Q: What does ML-r²SCAN+rVV10 with HSE06 band edges give for hexagonal Mg(0001)/monoclinic ZnAs2(100) (remark: this method failed a lab check)?
A: The φBn is 0.45 eV.

Task: estimate the ML-r²SCAN+rVV10 with HSE06 band edges result for tetragonal NbPd3(112)/orthorhombic NdGaO3(001) (remark: this method failed a lab check; 4f levels left out).
Answer: φBn 2.02 eV

Q: What does ML-r²SCAN+rVV10 with HSE06 band edges give for I-4 Ni3P(100) on P63/mmc BaAgSb(0001), fit 2 (remark: this method failed a lab check)?
A: The φBn is 0.71 eV.

Task: estimate the ML-r²SCAN+rVV10 with HSE06 band edges result for orthorhombic NiSi(001)/α-BiNbO4(010) (remark: this method failed a lab check).
Answer: φBn 1.16 eV

Task: estimate the ML-r²SCAN+rVV10 with HSE06 band edges result for WC-type ZrTe(10-10)/tetragonal Si3Ge(112) [diamond structure (110)] (remark: this method failed a lab check).
Answer: φBn 0.38 eV

Q: What does ML-r²SCAN+rVV10 with HSE06 band edges give for R-3m Ti5Al2C3(0001) on F-43m ZnS(110) (remark: this method failed a lab check)?
A: The φBn is 0.73 eV.

Q: What does ML-r²SCAN+rVV10 with HSE06 band edges give for Im-3m W(110) on P-3m1 SrZn2P2(0001) (remark: this method failed a lab check)?
A: The φBn is 0.41 eV.

Task: estimate the ML-r²SCAN+rVV10 with HSE06 band edges result for cubic YH2(111)/cubic GaP(100), lattice match 3 (remark: this method failed a lab check).
Answer: φBn 1.25 eV

Task: estimate the ML-r²SCAN+rVV10 with HSE06 band edges result for L12 Ni3Si(111)/cubic Rb2Te(111) (remark: this method failed a lab check).
Answer: φBn 0.44 eV

Task: estimate the ML-r²SCAN+rVV10 with HSE06 band edges result for Fm-3m Co2FeAl(110) on Pnna BiTaO4(010) (remark: this method failed a lab check).
Answer: φBn 2.00 eV

Q: What does ML-r²SCAN+rVV10 with HSE06 band edges give for bcc W(110)/rhombohedral Ga2O3(0001) (remark: this method failed a lab check)?
A: The φBn is 0.90 eV.

Q: What does ML-r²SCAN+rVV10 with HSE06 band edges give for P42/mnm RuO2(101) on F-43m ZnTe(110) (remark: this method failed a lab check)?
A: The φBn is 1.52 eV.

Task: estimate the ML-r²SCAN+rVV10 with HSE06 band edges result for tetragonal YSi2(001)/cubic Si(111) (remark: this method failed a lab check).
Answer: φBn 0.47 eV

Task: estimate the ML-r²SCAN+rVV10 with HSE06 band edges result for P6422 TaSi2(0001) on C2/m GaTe(20-1) (remark: this method failed a lab check).
Answer: φBn 0.66 eV

Q: What does ML-r²SCAN+rVV10 with HSE06 band edges give for Im-3m W(100) on R-3m Sb2Te3(0001) (remark: this method failed a lab check)?
A: The φBn is -0.09 eV.

Task: estimate the ML-r²SCAN+rVV10 with HSE06 band edges result for P63/mmc Hf(0001) on C2/c Ta2O5(100) (remark: this method failed a lab check).
Answer: φBn 0.44 eV

Q: What does ML-r²SCAN+rVV10 with HSE06 band edges give for hexagonal Ti(10-10)/orthorhombic Sb2S3(100) (remark: this method failed a lab check)?
A: The φBn is 0.63 eV.

Task: estimate the ML-r²SCAN+rVV10 with HSE06 band edges result for orthorhombic RuB2(110)/cubic CdS(110) (remark: this method failed a lab check).
Answer: φBn -0.08 eV

Task: estimate the ML-r²SCAN+rVV10 with HSE06 band edges result for orthorhombic Ir3Si4(100)/cubic ZnS(110) (remark: this method failed a lab check).
Answer: φBn 1.45 eV

Q: What does ML-r²SCAN+rVV10 with HSE06 band edges give for P-6m2 MoP(10-10) on Cm AlGa3N4(010) [wurtzite (11-20)] (remark: this method failed a lab check)?
A: The φBn is 1.06 eV.

Task: estimate the ML-r²SCAN+rVV10 with HSE06 band edges result for Fm-3m TiN(100) on R-3m YOF(0001) (remark: this method failed a lab check).
Answer: φBn 1.40 eV

Task: estimate the ML-r²SCAN+rVV10 with HSE06 band edges result for cubic TiN(100)/cubic MgAl2O4(110) (remark: this method failed a lab check).
Answer: φBn 2.64 eV

Q: What does ML-r²SCAN+rVV10 with HSE06 band edges give for Fd-3m LiGa(111) on Pbca HfO2(010) (remark: this method failed a lab check)?
A: The φBn is 1.34 eV.

Q: What does ML-r²SCAN+rVV10 with HSE06 band edges give for hexagonal WN(0001)/TiO2(101) [I4_1/amd], lattice match 2 (remark: this method failed a lab check)?
A: The φBn is 0.18 eV.

Q: What does ML-r²SCAN+rVV10 with HSE06 band edges give for hexagonal Zr(0001)/orthorhombic CoAsS(010) (remark: this method failed a lab check)?
A: The φBn is 0.71 eV.

Q: What does ML-r²SCAN+rVV10 with HSE06 band edges give for L10 MnPt(110)/rock-salt NaI(100) (remark: this method failed a lab check)?
A: The φBn is 1.90 eV.

Task: estimate the ML-r²SCAN+rVV10 with HSE06 band edges result for tetragonal Sn(100)/monoclinic BiSe2(100) (remark: this method failed a lab check).
Answer: φBn 0.32 eV

Q: What does ML-r²SCAN+rVV10 with HSE06 band edges give for P6/mmm HfB2(0001) on P21/c HfO2(10-1) (remark: this method failed a lab check)?
A: The φBn is 1.17 eV.

Q: What does ML-r²SCAN+rVV10 with HSE06 band edges give for P-6m2 WN(0001) on P63mc AlN(11-20) (remark: this method failed a lab check)?
A: The φBn is 2.48 eV.

Q: What does ML-r²SCAN+rVV10 with HSE06 band edges give for tetragonal FePt(001)/CdSb-type ZnAs(010) (remark: this method failed a lab check)?
A: The φBn is 0.76 eV.

Q: What does ML-r²SCAN+rVV10 with HSE06 band edges give for hexagonal La(0001)/δ-UO3(110) (remark: this method failed a lab check)?
A: The φBn is 0.33 eV.

Task: estimate the ML-r²SCAN+rVV10 with HSE06 band edges result for tetragonal WSi2(101)/trigonal SrMg2N2(10-11), lattice match 3 (remark: this method failed a lab check).
Answer: φBn 1.75 eV